Formula	Space group	Case	Method	Remark	Result
Ni3Fe8Si5	Pm-3m	(111) surface	ML-DFT-r2SCAN	-	surface formation energy 2.13 J m-2
FeTi(SbO4)2	P21/m, #11	-	ML-DFT-HSE06	-	estimated band gap Eg 0.99 eV
ordered Mg0.4Zn0.6Te0.2Se0.8	I-4m2, #119	at 300 K	ML-r2SCAN+rVV10	-	lattice thermal conductivity κl in the absence of isotopic disorder 10.1 W/m·K
BaTe2 (100) (I4/mcm) on Cu2ZnSnS4 (100) (I-4)	-	-	ML-r2SCAN+rVV10	this method failed a lab check	interface separation energy 0.92 J m-2
Li6U2Al10Pt3	Cmc21, #36	-	ML-DFT-r2SCAN	-	estimated band gap Eg 0.00 eV
green phase BaLu2CuO5(114) surface	-	from the bulk band edges	ML-DFT-HSE06	-	ionization energy 5.55 eV
Fe4CoAlSi4	P4mm, #99	-	ML-DFT-r2SCAN	-	estimated band gap Eg 0.00 eV
amorphous tungsten-nickel-nitrogen (55 at.% W, 16 at.% Ni and 29 at.% N)	-	-	ML-DFT-r2SCAN	a learned potential made the glass	dens. 15.11 g/cm³
InxGa1−xAs (x = 0.5)/InxAl1−xAs (x = 0.1875) heterostructure, strained to InP (001)	-	-	ML-HSE06 + spin-orbit coupling	this method failed a lab check	valence band step from the second layer to the first layer 0.34 eV
Hf2Ge (112) (I4/mcm)/CaF2 (110) (Fm-3m)	-	-	ML-r2SCAN+rVV10 with HSE06 band edges	this method failed a lab check	Ec − EF at the interface 2.11 eV
film of InNi on a-HfSiO4	-	-	ML-DFT-r2SCAN	a learned potential made the glass; this method failed a lab check	Φm,eff 4.24 eV
Fm-3m CaS(100) on Ia-3 Lu2O3(110)	-	-	ML-r2SCAN+rVV10 with HSE06 band edges	-	valence band step from the substrate to the film 1.47 eV
Sr4VO5(110) surface	I4/m, #87	from the bulk band edges	ML-r2SCAN+U	-	ionization energy 2.35 eV
a-Si-Al-Ti-La-O (cation ratio Si:Al:Ti:La = 58:23:10:9)	-	-	ML-DFT-r2SCAN	a learned potential made the glass	energy of formation (E_form) -3.06 eV per atom
Mn8Fe6Mo3Pd8	P-62m, #189	-	ML-DFT-r2SCAN	-	estimated band gap Eg 0.00 eV
KTl3In2Br6	C2/m	-	ML-r2SCAN+rVV10	-	electron effective mass m* 0.39 m₀
RuIr2(011) surface	Immm, #71	-	ML-DFT-r2SCAN	-	work function 5.09 eV
ordered NiSn0.5Ge0.5	Pbcm, #57	neutral tin vacancy, Sn-rich	ML-DFT-r2SCAN	-	E_form 2.10 eV
Al12Ni2Ag	Pc, #7	-	ML-r2SCAN, quasi-harmonic to first order	-	r²SCAN orientation-averaged coefficient of linear thermal expansion at 300 K 13.8 ppm/°C
Sc6WMg3	P21/m, #11	-	ML-DFT-r2SCAN	-	ωp 1.55 eV
Fe4BPd15	P4/mmm, #123	-	ML-DFT-r2SCAN	-	ωp 4.00 eV
CoY2Al	Pmma, #51	-	ML-DFT-r2SCAN	-	intrinsic resistivity at 300 K 54 μΩ-cm
a-In-Sn-Hf-O (cation ratio In:Sn:Hf = 58:28:14)	-	-	ML-r2SCAN+rVV10	a learned potential made the glass	formation energy relative to the pure elements -2.08 eV per atom
CoNiPtIr	R3m, #160	-	ML-DFT-r2SCAN	-	ωp 6.05 eV